Approximate values from a learned model for known or invented materials (not calculations):

With ML-DFT-r2SCAN, we obtain for rhombohedral Hf6BN in R-3, No. 148 a lightness in the CIE L*a*b* color space of 75.5. Calculations on Ni5AlIr2O11 in Pnma with ML-DFT-r2SCAN (remark: probably metallic, and in good metals electrons carry most of the heat) yield a minimum phonon thermal conductivity of 1.50 W m⁻¹ K⁻¹. Calculations on tetragonal Ni4MgP3 in P4/mmm, No. 123 with ML-DFT-r2SCAN yield a shear wave velocity of 3.14 km s⁻¹. With ML-DFT-r2SCAN, we obtain for Cs2U2WS10 in P21/c a me* (DOS) of 11.4 m_e.